Surrogate-model predictions for real and hypothetical materials.

crystal; space group; functional; remark; result
a-Ge–Sb–Te–Se (73 at.% Ge, 4 at.% Sb, 10 at.% Te and 13 at.% Se); -; ML-r2SCAN+rVV10; a learned potential made the glass; gravimetric density 5.24 g/cm³
amorphous Al61La39 oxide; -; ML-DFT-r2SCAN; a learned potential made the glass; estimated electronic band gap taking tail states into account 4.10 eV
Ir5ZnPd6; P2/m; ML-DFT-r2SCAN; -; estimated band gap 0.00 eV
Mg3ZnO4; Cmc21; ML-r2SCANh; -; static dielectric constant ε_0 6.36